Machine-learning estimates, not calculations

According to ML-hybrid DFT (HSE06), the tellurium–vacancy complex (Te_O–V_Zr) in baddeleyite (ZrO2) has a pairing energy for Fermi level at the host's own trapped hole's level (energy released on pairing) of 5.95 eV.
At the ML-predicted hybrid DFT (HSE06) level, the scandium–yttrium complex (Sc_Zr–Y_Zr) in ordered Hf0.5Zr0.5O2 (space group Pc) (atomically ordered alloy) shows a pairing energy for neutral defects (energy released on pairing) of 0.9 eV.
According to estimated hybrid DFT (HSE06), As on Si's site next to vanadium (V, which isn't a vacancy) on Si's site in zinc-blende SiGe (space group F-43m) (an ordered alloy) has a pairing energy for Fermi energy at the valence band edge (energy released on pairing) of -0.12 eV.
According to ML-hybrid DFT (HSE06), Ge on Si's site next to W on C's site in 4H-SiC (space group P63mc) has a pairing energy for Ge_Si (q = 0) + W_C (q = +1) -> (Ge_Si-W_C) (q = +1) (energy released on pairing) of 0.13 eV.
According to ML-estimated hybrid DFT (HSE06), the antimony–nickel complex (Sb_Sn–Ni_i) in rutile SnO2 has a pairing energy for Sb_Sn (q = +1) + Ni_i (q = +2) -> (Sb_Sn-Ni_i) (q = +3) (energy released on pairing) of -0.84 eV.
At the estimated hybrid DFT (HSE06) level, Ni on Ti's site next to interstitial H in rutile TiO2 (space group P42/mnm) shows a pairing energy for neutral defects (energy released on pairing) of 2.4 eV.
According to ML-predicted hybrid DFT (HSE06), Ta on Hf's site next to interstitial Cr in HfO2 (space group Pca21) has a pairing energy for neutral defects (energy released on pairing) of 0.69 eV.
According to surrogate hybrid DFT (HSE06), the cadmium–tantalum complex (Cd_Ga–Ta_Ga) in wurtzite GaN (space group P6_3mc) has a pairing energy for Cd_Ga (q = -1) + Ta_Ga (q = +1) -> (Cd_Ga-Ta_Ga) (q = 0) (energy released on pairing) of 0.69 eV.
At the surrogate hybrid DFT (HSE06) level, the tellurium–lithium complex (Te_Si–Li_i) in diamond cubic Si shows a pairing energy for Fermi energy at the valence band edge (energy released on pairing) of -0.74 eV.
According to surrogate hybrid DFT (HSE06), K on In's site next to La on Ga's site in InGaZnO4 (space group P2/m) (an ordered alloy) has a pairing energy for neutral defects (energy released on pairing) of 0.4 eV.
According to estimated hybrid DFT (HSE06), the nitrogen–strontium complex (N_O–Sr_Al) in alpha-Al2O3 has a pairing energy for N_O (q = -1) + Sr_Al (q = -1) -> (N_O-Sr_Al) (q = -2) (energy released on pairing) of -1.01 eV.
At the ML-hybrid DFT (HSE06) level, Zr on Si's site next to a vacancy of Hf in HfSiO4 (space group I41/amd) shows a pairing energy for Zr_Si (q = 0) + V_Hf (q = +1) -> (Zr_Si-V_Hf) (q = +1) (energy released on pairing) of 1.39 eV.